Machine-learning estimates, not calculations

Formula; Space group; Case; Theory; Remark; Result
wurtzite AlN; P63mc; Si on Al's site next to interstitial vanadium (V, which isn't a vacancy); surrogate HSE06; shallow levels aren't counted; (0/-) acceptor level above the valence band 5.2 eV
4H-SiC; -; complex of Ag at a site normally held by C and S on the C sublattice at nearest-neighbour separation; ML-estimated HSE06; shallow levels aren't counted; thermodynamic charge transition level (+3/+2) from the valence band 0.16 eV
C-type Sc2O3; -; tin atom occupying a scandium site paired with a V_O vacancy; ML-estimated HSE06; -; binding energy (positive if they attract) (Sn_Sc(+1) + v_O(+2) → Sn_Sc–v_O(+3)) -0.45 eV
InGaZnO4; P2/m; Sn_Ga-Zr_In complex, an ordered alloy; ML-predicted HSE06; -; binding energy for Sn_Ga(+1) + Zr_In(+1) → Sn_Ga–Zr_In(+2) -0.2 eV
alpha-quartz SiO2; -; Cd at a site normally held by Si in the first coordination shell of the Sn-on-Si substitution; ML-predicted HSE06; -; energy lowering upon pairing, Cd_Si(0) + Sn_Si(0) → Cd_Si–Sn_Si(0) 0.52 eV
Si; Fd-3m; C migration by the interstitial mechanism, diamond-cubic, charge -1; estimated r2SCAN; -; migration barrier 0.55 eV
cuprite (Cu2O); -; Ge on Cu's site next to Sc on Cu's site; ML-estimated HSE06; -; fixed-charge binding energy (q = +3) -0.87 eV
zinc-blende ZnSe; -; Cl on Se's site next to Sc on Zn's site; ML-predicted HSE06; shallow levels aren't counted; transition level above valence band (+2/0) 2.2 eV
anatase TiO2; I41/amd; Si substituting for Ti paired with the O vacancy; ML-estimated HSE06; -; binding energy evaluated at the conduction band's bottom 0.28 eV
beta-Ga2O3; C2/m; nearest-neighbour configuration of the Ga monovacancy and the Sb_Ga substitutional defect; estimated HSE06; shallow levels aren't counted; transition level above valence band (0/-1) 1.53 eV
rock-salt MgO; -; nearest-neighbour pair of a single Ti atom replacing Mg and an interstitial Li atom; ML-HSE06; -; binding energy (positive if they attract) (Ti_Mg(0) + Li_i(+1) → Ti_Mg–Li_i(+1)) 0.24 eV
monoclinic ZrO2; P21/c; C occupying one O site as a nearest neighbour of a single Li interstitial; ML-HSE06; -; energy lowering upon pairing, C_O(+6) + Li_i(+1) → C_O–Li_i(+7) -0.58 eV
polar orthorhombic HfO2; -; nearest-neighbour pair of one Na atom in place of a host Hf atom and the Hf monovacancy; ML-estimated HSE06; -; pair binding energy at total charge -5 0 eV
c-In2O3; -; Sr on In's site next to a vacancy of In; ML-HSE06; -; pair binding energy for a Fermi level at the host's own trapped hole's level 1.28 eV
2H-WS2; -; complex of Ti on the W site and an extra, interstitial F atom; ML-HSE06; shallow levels aren't counted; thermodynamic charge transition level (-1/-2) from the valence band 0.74 eV
diamond; -; 1NN complex of P on the C sublattice with a single Pd atom replacing C; surrogate HSE06; shallow levels aren't counted; transition level below conduction band (0/-1) 2.39 eV